Estimates, from a fitted model

# ML-estimated electron effective mass [m₀]; ML-estimated static dielectric constant; ML-estimated Debye temperature [K]; ML-estimated formation enthalpy [eV/atom]; ML-estimated band gap [eV]
Ru0.98Sb0.02Br3: 4.22, 6.6, 148, -0.48, 1.0
Cl3InLa2Te3: 0.465, 16.6, 208, -1.8, 1.6
Zn0.85Cd0.15Se: 0.135, 9.2, 254, -0.8, 2.4
I5Sb: 0.78, 8.7, 98.6, -0.17, 1.5
Ag2HgCl4: 0.420, 9.4, 108, -0.71, 3.1
CdAs1.9P0.1: 0.220, 17.3, 216, -0.09, 1.1
Si0.4Ga0.6: 0.211, 25.6, 351, -0.04, 0.9
Pb0.7Mn0.3Se: 0.232, 76, 174, -0.58, 0.74
Be3N1.5As0.5: 0.416, 11.8, 909, -0.9, 2.3
AuI3 [R-3]: 0.491, 8.3, 104, -0.05, 0.9
dipotassium diselenide: 0.472, 6.5, 188, -1.1, 1.7
diiron trisulfide: 1.71, 16.9, 376, -0.54, 0.8
Sb1.8As0.2O3: 1.06, 16.2, 254, -1.5, 3.3
Sr3W2O0.3N5.7: 0.90, 20.7, 339, -1.1, 1.8